compound & space group & functional & B$_{0}$ [GPa] \\
\hline
MnFe3Sn2 & Pmma & ML-r²SCAN & 99 \\
Rb$_{3}$Ga$_{3}$PH$_{3}$N$_{2}$ & P3m1 & ML-r²SCAN & 38.1 \\
BaTh2S5 & P21/c & ML-r2SCAN+rVV10 & 73 \\
Li$_{2}$CaSiTe$_{4}$ & I-42m & ML-r2SCAN+rVV10 & 30.3 \\